Estimates, from a fitted model

# ML-estimated enthalpy of formation from the elements [eV/atom]; ML-estimated thermal conductivity [W m⁻¹ K⁻¹]
CuTi1.5Mn0.5S4 -1.17 1.19
Ir1.3Pt0.7 0.05 103
Cu6Fe6In 0.08 28.8
CrNiMo2 (Pm-3m) 0.03 19.1
La3Be5 -0.02 13.7
NiH6SeO7 -1.03 1.90
Sb2TeO5 -1.33 1.89
Ga2Ni3O6 -1.73 9.5